Values estimated by a neural network (not first-principles results):

Calculations on Bi6MgSn2S14 (space group P3) with ML-HSE yield an estimated band gap of 1.9 eV. With ML-r²SCAN, we obtain for Cr2Ir3C (space group R-3m) a shear modulus of 182 GPa. With ML-r²SCAN, we obtain for Pd2PtAg (space group Cmmm) a bulk modulus of 184 GPa. With ML-r²SCAN and r²SCAN+rVV10, we obtain for C8H11FN6O7 (space group P-1) a static dielectric constant of 4.4. Calculations on a film of cubic CoSi2(111) on tetragonal CuInS2(101) with ML-r²SCAN+rVV10 (remark: this method failed a lab check) yield a work of separation of 1.3 J/m². Calculations on BaPr2Sc2O7 (space group P42/mnm) with ML-r²SCAN yield a mean electron effective mass of 1.0 m_e. Calculations on a P vacancy in Na3Ag3P2 (space group Cc) with ML-HSE (remark: further charges may be stable) yield a transition level above valence band (+1/0) of 1.1 eV. Calculations on a substitutional Br impurity at the S site in palladium sulfide (PdS) (space group P42/m) with ML-HSE (remark: further charges may be stable) yield a transition level above valence band (+1/0) of 0.8 eV. With ML-HSE, we obtain for a substitutional N impurity at the Sb site in half-Heusler ZrRhSb (remark: further charges may be stable) a transition level above valence band (0/-1) of 0.6 eV. With ML-r²SCAN+rVV10, we obtain for CoH32Pd3N8F16 (space group P21) an estimated band gap of 0.9 eV. Calculations on KRbSiSe3 (space group Cc) with ML-r²SCAN+rVV10 yield a formation energy of -1.1 eV/atom. Calculations on the NiAl(110)/Y2O3(110) interface with ML-r²SCAN+rVV10 (remark: this method failed a lab check) yield a work of separation of 1.3 J/m².